Machine-learning estimates, not calculations

| Crystal | Theory | Remark | Ideal work of separation [J m⁻²] |
|---|---|---|---|
| AuSn (0001) [P6_3/mmc]/Bi2Se3 (0001) [R-3m] junction | ML-r2SCAN+rVV10 | this method failed a lab check: work of separation | 0.62 |
| PbTiO3 (100) [P4mm]/Al2O3 (100) [C2/m] junction | ML-r2SCAN+rVV10 | - | 2.05 |
| Pm-3n V3Ge(100) on Pm-3m SmRh(100) | ML-r2SCAN+rVV10 | - | 4.62 |
| VRh3 (100) [Pm-3m]/La2O2Te (102) [I4/mmm] junction | ML-r2SCAN+rVV10 | this method failed a lab check: work of separation | 1.38 |
| ZrB2 (11-20) [P6/mmm]/Cu (111) [Fm-3m] junction | ML-r2SCAN+rVV10 | - | 3.6 |
| TaP (001) [I4_1md]/Co2AlSi2 (0001) [P-3m1] junction | ML-r2SCAN+rVV10 | - | 4.82 |
| MoTe2 (0001) [P6_3/mmc]/Pr2O2S (0001) [P-3m1] junction | ML-r2SCAN+rVV10 | - | 0.34 |
| BaTiO3 (100) [P4mm]/InGaN2 (100) [Pmc2_1] [wurtzite (11-20)] junction | ML-r2SCAN+rVV10 | - | 2.64 |
| Sb2TeSe2 (0001) [R3m]/Y3GaO6 (110) [Cmc2_1] junction | ML-r2SCAN+rVV10 | - | 0.42 |
| Ge (111) [Fd-3m]/PbTi3O7 (001) [P2_1/m] junction | ML-r2SCAN+rVV10 | - | 1.26 |
| Pm-3n V3Si(100) on Pa-3 MgSe2(100) | ML-r2SCAN+rVV10 | this method failed a lab check: work of separation | 3.28 |
| P-3m1 SiTe2(10-10) on P63/mmc MoSe2(0001) | ML-r2SCAN+rVV10 | this method failed a lab check: work of separation | 0.22 |
| ScPd3 (110) [Pm-3m]/Ti2GaC (0001) [P6_3/mmc] junction | ML-r2SCAN+rVV10 | - | 4.41 |
| TmIn3 (110) [Pm-3m]/Lu2SiO5 (20-1) [C2/c] junction | ML-r2SCAN+rVV10 | this method failed a lab check: work of separation | 1.31 |
| Co2MnSi (111) [Fm-3m]/CuAl (10-1) [C2/m] junction | ML-r2SCAN+rVV10 | - | 4.05 |
| Pnma SrTa2O6(100) on Fm-3m KH(110) | ML-r2SCAN+rVV10 | - | 0.91 |